Surrogate-model predictions for materials that may not exist.

ML-r²SCAN+U gives a Vac_F⁰ center in AgNiF3 (space group Pm-3m) (fluorine-rich environment) an E_form of 4.58 eV.
ML-HSE06 with spin–orbit coupling predicts that the interface of Al0.0625In0.9375As0.8125P0.1875 with GaAs grown on GaAs(001) (remark: this method failed a lab check) has a hole barrier from Al0.0625In0.9375As0.8125P0.1875 into GaAs of 0.21 eV.
ML-HSE06 with spin–orbit coupling gives Ge0.875Sn0.125/In0.3125Al0.6875As0.25P0.75 on Si(001) (remark: this method failed a lab check) an electron barrier from Ge0.875Sn0.125 into In0.3125Al0.6875As0.25P0.75 of -0.05 eV.
ML-r²SCAN+rVV10 with HSE06 band edges predicts that a Ru (0001) contact to 1L-WSSe (Se side down) (remark: this method failed a lab check) has an n-type Schottky barrier of 0.98 eV.
ML-r²SCAN+rVV10 gives amorphous bismuth zirconium lanthanum oxynitride (Bi0.5Zr0.33La0.17O1.36N0.203) (remark: a learned potential made the glass) a Young's modulus E of 70 GPa.
ML-r2SCAN meta-GGA gives Ba2Mn2P2O (space group C2/m) (remark: without LO-TO splitting) a highest-frequency Γ mode without LO–TO splitting of 461 1/cm.
ML-r²SCAN+rVV10 gives a Rh (111) contact to 1L-SnO a work of separation without relaxation of 2.33 J/m^2.
ML-r2SCAN meta-GGA gives Zr3PdGa3 (space group C2/m) an estimated electronic band gap of 0.00 eV.